| compound | space group | functional | mean linear thermal expansion at 300 K [ppm/K] |
|---|---|---|---|
| lithium thallium plutonium sulfide (Li₂Tl₂PuS₄) | C2/m, #12 | ML-r²SCAN | 22.5 |